Predictions of a model fitted to DFT for real and hypothetical materials

## NaSb (No. 61), point defect C_Sb, in the growth regime where the defect forms most readily
ML-r2SCAN with HSE06 band edges results
remark: further charges may be stable
formation energy at the VBM for charge state -1: 4.17 eV